Surrogate-model predictions for materials that may not exist (not simulated directly).

* La4FeC3 (Pm-3m): ML-r2SCAN predicted band gap Eg 0.00 eV
* Na2ZnSi2O6 (C2/c): ML-r2SCAN predicted band gap Eg 4.43 eV
* Sc6ZrN7 (R-3m): ML-r2SCAN predicted band gap Eg 0.00 eV
* ScAg2Te8Pd (P2/m): ML-r2SCAN+rVV10 predicted band gap Eg 0.00 eV